{"compound": "AgFeF4", "space_group": "Pmna", "method": "ML-r2SCAN+U and HSE06", "static dielectric constant": 8.5}
{"compound": "TiO(CO3)", "space_group": "P2_12_12_1", "method": "ML-HSE06 hybrid DFT", "static dielectric constant": 20.7}
{"compound": "Li4CoFe3O8", "space_group": "Pmma", "method": "ML-r2SCAN+U and HSE06", "static dielectric constant": 19.2}
{"compound": "KEuYCO3F4", "space_group": "P-1", "method": "ML-r2SCAN meta-GGA", "static dielectric constant": 8.7}
{"compound": "NaSmSe2", "space_group": "R-3m", "method": "ML-r2SCAN meta-GGA", "static dielectric constant": 14.0}
{"compound": "Mg2CdO2Cl2", "space_group": "P-6m2", "method": "ML-HSEsol", "static dielectric constant": 8.3}
{"compound": "SrLaAlS4", "space_group": "I4mm", "method": "ML-r2SCAN meta-GGA", "static dielectric constant": 18.2}
{"compound": "ScTaTi4Sn3O18", "space_group": "Pban", "method": "ML-r2SCANh", "static dielectric constant": 45.6}
{"compound": "palmierite (K2Pb(SO4)2)", "method": "ML-r2SCAN0", "static dielectric constant": 16.0}
{"compound": "CaHgF4", "space_group": "I4/mcm", "method": "ML-PBEsol+U", "static dielectric constant": 10.4}
{"compound": "CdIn2GeN4", "space_group": "Pmn2_1", "method": "ML-r2SCAN meta-GGA", "static dielectric constant": 12.5}
{"compound": "Sr5CaB2Te8F2", "space_group": "Fmm2", "method": "ML-r2SCAN meta-GGA", "static dielectric constant": 12.8}